ML-r²SCAN+rVV10 gives I4/mmm MoSi2(001) on I-42d CuInS2(110) (remark: this method failed a lab check) a work of separation per unit area of 1.35 J/m^2.
ML-r²SCAN+rVV10 predicts that monoclinic Pt$_5$Se$_4$ (001)/monoclinic LaNbO$_4$ (110) (remark: this method failed a lab check) has a work of separation per unit area of 0.59 J/m^2.
ML-r²SCAN+D4 predicts that the (001) surface of Ti3Te4Se2 (C2/m) has an electron work function of 5.12 eV.
ML-r2SCAN gives KSrYO$_3$ (#12) a ΔH$_f$ of -2.98 eV per atom.
ML-r²SCAN+rVV10 gives amorphous Si65Al19Ge16 oxide (remark: a learned potential made the glass) a formation energy of -2.78 eV per atom.
an ML model of the study of a defect (r²SCAN, against HSE06's band edges, with one trapped carrier's self-interaction removed) predicts that a Cl interstitial defect in Al$_5$C$_3$N (#194) (remark: further charges may be stable) has a ΔE$_f$ of the defect at midgap under optimal growth conditions for its formation of 7.03 eV.
ML-r²SCAN+rVV10 predicts that InSe monolayer/NbN (100) has an unrelaxed work of separation W$_{sep}$ of 1.52 J/m^2.
ML-r2SCAN gives a Fe$_3$Si/AlSb (001) Schottky junction an interfacial energy of 2.09 J/m^2.
ML-r²SCAN+U predicts that Sr$_4$CoTiO$_8$ (#65) has a hole effective mass of 2.45 m₀.
ML-r²SCAN+rVV10 gives orthorhombic As$_2$O$_5$ (101)/cubic AlSb (110) (remark: this method failed a lab check) a work of separation per unit area of 1.84 J/m^2.
an ML model of a dielectric-dependent hybrid with spin–orbit coupling gives the BiGaO$_3$/YIn$_{0.5}$Sc$_{0.5}$O$_3$ heterojunction, (001) orientation, at the in-plane lattice constant of La$_{0.5}$Y$_{0.5}$ScO$_3$ (remark: this method failed a lab check) a CBO (YSc$_{0.5}$In$_{0.5}$O$_3$ − BiGaO$_3$) of 2.35 eV.
ML-r2SCAN predicts that the (100) face of Ta$_8$C (#225) has a specific surface energy of 2.82 J/m^2.
an ML model of a dielectric-dependent hybrid with spin–orbit coupling gives PbSn0.5Ti0.5O3/SrGeO3 on YScO3(001) (remark: this method failed a lab check) a CBO (SrGeO$_3$ − PbSn$_{0.5}$Ti$_{0.5}$O$_3$) of -1.64 eV.
ML-r2SCAN gives AuOs on amorphous HfSiO4 (remark: a learned potential made the glass) an unrelaxed work of separation of 0.27 J/m^2.
ML-r2SCAN gives the (010) face of Ti$_5$Cu$_3$O (#30) an electron work function of 3.90 eV.
ML-r2SCAN predicts that Na$_2$Zr$_6$O$_6$N$_3$ (#162) has a bulk modulus B of 121 GPa.
an ML model of a learned potential gives amorphous La$_{15.9}$Si$_{14.7}$Mg$_{8.1}$O$_{61.3}$ a mass per unit volume of 4.47 g cm⁻³.
ML-HSE06 gives BaNb$_2$V$_2$O$_{11}$ (#31) an electronic dielectric constant of 4.27.
ML-HSE06 gives interstitial H in Ga3RuF12 (Pnna) (remark: further charges may be stable) a (0/+) thermodynamic transition level above the valence band edge of 2.15 eV.
ML-r²SCAN+rVV10 with HSE06 band edges gives Ni(001) on Ga2O3(010) (β-gallia structure) an electron injection barrier of 1.12 eV.
ML-r²SCAN+rVV10 with HSE06 band edges gives Fm-3m RbBr(110) on P4/nmm Ba2OTe(001) a VBO (RbBr − Ba$_2$OTe) of -2.32 eV.
ML-r²SCAN+rVV10 predicts that SrI$_2$ (2L) (remark: this method failed a lab check) has a separation energy per unit area of 0.180 J/m^2.
ML-r2SCAN predicts that the (001) face of La$_{10}$Ir$_4$O$_3$ (#139) has an electron work function of 2.28 eV.
ML-r2SCAN gives Os3Pt on amorphous Al2O3 (remark: a learned potential made the glass; this method failed a lab check) a Φ$_m$,eff of 4.88 eV.